PbMgF4(021) surface in Cmc2_1, from the bulk band edges
functional: ML-r2SCAN meta-GGA
ionization energy: 7.87 eV

In0.5Al0.0625Ga0.4375As0.8125Sb0.1875/In0.5Al0.5P on Ge(001)
functional: ML-HSE06+SOC
remark: this method failed a lab check
conduction band offset ΔEc (positive if lower in the first layer): 0.38 eV

ScGa2–ZnTe(001) interface
functional: ML-r2SCAN meta-GGA
interface energy per unit area: 0.29 J m⁻²

RuO2(110)/monolayer SnS contact
functional: ML-r2SCAN+rVV10
ideal work of separation (unrelaxed): 1.90 J m⁻²

amorphous La53Ga19Te28 (at.%)
functional: ML-r2SCAN+rVV10
remark: a learned potential made the glass
Young modulus: 43.5 GPa

InAl2Sb3(010) surface in Cc
functional: ML-r2SCAN+rVV10
ionization energy: 5.02 eV

Ba2SnO3 in P-3
functional: ML-r2SCAN meta-GGA
mean κ_lat at 300 K with no phonon–isotope scattering (r2SCAN phonon BTE): 1.44 W/m·K

tetragonal AgLaOS(001) covered by rhombohedral TlBiS2(01-12), coincidence cell 2
functional: ML-r2SCAN+rVV10 with HSE06 band edges
valence band offset ΔEv (positive if lower in the substrate): -0.03 eV